ML estimates for possibly hypothetical materials (not calculations):

At the ML-r2SCAN meta-GGA level, Zr2V3Ir in P63/mmc shows a plasma frequency along the direction where it is lowest of 2.40 eV.